ML-r2SCAN+rVV10 predicts that the (010) surface of Ag1 Cd2 Se4 Tl1 (Pmn2₁, orthorhombic) has an ionization potential of 5.68 eV.
ML-r2SCAN+rVV10 predicts that the (310) surface of ordered Mg₀.₇₅Hg₀.₂₅Se (P-43m, cubic) has an ionization potential of 5.98 eV.
ML-r2SCAN predicts that the (10-2) surface of Ba2 Ca6 Cu1 Te9 (P-1, triclinic) has an ionization potential of 4.51 eV.
ML-r2SCAN predicts that the (110) surface of Ba2SnN2 (Cmc21) has an ionization potential of 2.42 eV.
ML-r2SCAN gives the (10-1) surface of Ca2 O6 Tc1 W1 (P2₁/c, monoclinic) an ionization potential of 3.98 eV.
ML-r2SCAN predicts that the (110) surface of Mo2 O9 Zn3 (P-1, triclinic) has an ionization potential of 7.26 eV.
ML-r2SCAN+U+rVV10 predicts that the (001) surface of Gd1 O6 Ta1 Ti1 (Cmm2, orthorhombic) has an ionization potential of 6.25 eV.
ML-r2SCAN predicts that the (001) surface of TlHC₅O₄S₂ (P2₁/c, monoclinic) has an ionization potential of 5.53 eV.